Machine-learning estimates, not calculations

Calculations on interstitially diffusing Ni carrying total charge 0 in zinc-blende InP with surrogate r2SCAN yield a migration barrier of 0.75 eV.
With ML-predicted r2SCAN, we obtain for N_int with charge -3 in quartz-type GeO2 a migration enthalpy of 1.56 eV.
With ML-r2SCAN, we obtain for migration of interstitial S in ZrSiO4 (space group I41/amd) (zircon-type, charge +2) a diffusion barrier of 1.38 eV.
Calculations on the As interstitial with charge +3 in 4H-SiC with ML-estimated r2SCAN yield a migration barrier of 2.53 eV.